Compound  Symmetry  System  Theory  Remark  Transition level above valence band (0/-1) [eV]
SrSb₂F₁₂  P1̄  carbon-on-antimony substitution (CSb)  ML-HSE06  further charges may be stable  3.17
Fe2Al2As2O9  R3  O vacancy  ML-DD-RSH-CAM  further charges may be stable  4.36
Fe2MoO6  P42/mnm  Mg on Fe's site  ML-r²SCAN with HSE06 band edges  further charges may be stable  0.37
double perovskite Ba₂InNbO₆  -  nitrogen-on-oxygen substitution (NO)  ML-r²SCAN with HSE06 band edges  further charges may be stable  1.77
P₄ON₆  Pnnm  carbon-on-nitrogen substitution (CN)  ML-r²SCAN with HSE06 band edges  further charges may be stable  2.31
BeF₂  Ibam  fluorine vacancy (VF)  ML-DD-RSH-CAM  further charges may be stable  9.34
MgMnGa4Se8  C2  Ga vacancy  ML-r²SCAN with HSE06 band edges  further charges may be stable  0.93
ZnInGaO4  R3m  Li on Zn's site  ML-r²SCAN with HSE06 band edges  further charges may be stable  0.82
CdSe  P6₃mc  chlorine-on-selenium substitution (ClSe)  ML-r²SCAN+rVV10 with HSE06 band edges  further charges may be stable  1.91
Y₄Al₂O₉  P2₁/c  magnesium-on-yttrium substitution (MgY)  ML-HSE06  further charges may be stable  1.05
SrSe  Fm3̄m  antimony-on-selenium substitution (SbSe)  ML-DD-RSH-CAM  further charges may be stable  1.81
Hf₃Zn₂SiMoWN₁₀  P6₃/mmc  native nitrogen interstitial (Nᵢ)  ML-HSE06  further charges may be stable  0.48
CdZnTe₂  P4̄m2  cobalt-on-cadmium substitution (CoCd)  ML-r²SCAN+rVV10 with HSE06 band edges  further charges may be stable  1.44
RbDyO₂  R3̄m  carbon-on-oxygen substitution (CO)  ML-r²SCAN with HSE06 band edges  further charges may be stable; 4f levels left out  3.45
MgMoO4  C2/m  interstitial H  ML-HSE06  further charges may be stable  4.85
Pb₂ZrTiO₆  P4mm  cobalt-on-zirconium substitution (CoZr)  ML-r²SCAN with HSE06 band edges  further charges may be stable  0.65